## In$_{0.125}$Al$_{0.125}$Ga$_{0.75}$As–Al$_{0.5625}$Ga$_{0.4375}$As$_{0.5625}$P$_{0.4375}$ heterointerface, pseudomorphic on GaAs(001)
ML-HSE06 + spin-orbit coupling results
remark: this method failed a lab check
valence-band edge of In$_{0.125}$Al$_{0.125}$Ga$_{0.75}$As above that of Al$_{0.5625}$Ga$_{0.4375}$As$_{0.5625}$P$_{0.4375}$: 0.5 eV